Surrogate-model predictions

Q: What does ML-predicted r2SCAN+rVV10 give for the indium niobate (110)/gadolinium aluminate (100) interface?
A: The ideal work of separation (W_sep) is 1.95 J/m2.

Task: estimate the ML-predicted r2SCAN+rVV10 result for Fm-3m Li2Se(110) on Pnma LaScO3(001).
Answer: ideal work of separation (W_sep) 1.32 J/m2

Q: What does ML-predicted r2SCAN+rVV10 give for the Ni3Sn4(001)/lithium bromide (100) interface (remark: this method failed a lab check: work of separation)?
A: The ideal work of separation (W_sep) is 0.37 J/m2.

Q: What does ML-predicted r2SCAN+rVV10 give for the Ir4Si5(10-1)/titanium aluminide (101) interface?
A: The ideal work of separation (W_sep) is 3.65 J/m2.

Q: What does ML-predicted r2SCAN+rVV10 give for the hafnium silicate (100)/zinc tin arsenide (101) interface?
A: The ideal work of separation (W_sep) is 0.53 J/m2.

Task: estimate the ML-predicted r2SCAN+rVV10 result for the YGe3(010)/lanthanum monoselenide (100) interface.
Answer: ideal work of separation (W_sep) 1.81 J/m2

Q: What does ML-predicted r2SCAN+rVV10 give for the Ir3Si(101)/dicalcium germanide (001) interface (remark: this method failed a lab check: work of separation)?
A: The ideal work of separation (W_sep) is 2.72 J/m2.

Q: What does ML-predicted r2SCAN+rVV10 give for the CuBSe2(101)/barium hexafluorosilicate (11-20) interface?
A: The ideal work of separation (W_sep) is 0.32 J/m2.